A fitted model's guesses

Q: What does ML-r²SCAN+rVV10 give for amorphous Ge29As4Te67 (remark: a learned potential made the glass)?
A: The formation energy relative to the pure elements is 0.1 eV/atom.

Q: What does ML-r²SCAN+rVV10 give for melt-quenched amorphous Hf0.58Si0.2La0.15Nb0.07O1.96 (remark: a learned potential made the glass)?
A: The formation energy relative to the pure elements is -3.5 eV/atom.

Q: What does ML-DFT-r2SCAN give for amorphous Ba58Co27Ni15 (remark: a learned potential made the glass)?
A: The formation energy relative to the pure elements is 0.0 eV/atom.

Q: What does ML-DFT-r2SCAN give for amorphous W65Ca35 (remark: a learned potential made the glass)?
A: The formation energy relative to the pure elements is 0.5 eV/atom.

Q: What does ML-r²SCAN+rVV10 give for melt-quenched amorphous Zn0.58Ge0.42O1.42 (remark: a learned potential made the glass)?
A: The formation energy relative to the pure elements is -1.7 eV/atom.

Task: estimate the ML-DFT-r2SCAN result for a-Fe0.39Al0.32Co0.2B0.09 (remark: a learned potential made the glass).
Answer: formation energy relative to the pure elements -0.1 eV/atom

Q: What does ML-r²SCAN+rVV10 give for melt-quenched amorphous ZrSiLaOxNy (Zr:Si:La = 55:37:8, O:N = 24:76) (remark: a learned potential made the glass)?
A: The formation energy relative to the pure elements is -1.9 eV/atom.

Task: estimate the ML-r²SCAN+rVV10 result for melt-quenched amorphous Sb0.44Te0.11Se0.2S0.25 (remark: a learned potential made the glass).
Answer: formation energy relative to the pure elements -0.1 eV/atom

Q: What does ML-r²SCAN+rVV10 give for melt-quenched amorphous Hf0.37Si0.29Ta0.23Al0.11O2.06 (remark: a learned potential made the glass)?
A: The formation energy relative to the pure elements is -3.2 eV/atom.

Task: estimate the ML-DFT-r2SCAN result for amorphous N70Si11Hf11Zr8 (remark: a learned potential made the glass).
Answer: formation energy relative to the pure elements -1.3 eV/atom

Task: estimate the ML-r²SCAN+rVV10 result for melt-quenched amorphous Si0.44Y0.25B0.16Na0.15O1.57 (remark: a learned potential made the glass).
Answer: formation energy relative to the pure elements -3.1 eV/atom

Q: What does ML-r²SCAN+rVV10 give for amorphous Bi68Cu32 oxide (remark: a learned potential made the glass)?
A: The formation energy relative to the pure elements is -1.2 eV/atom.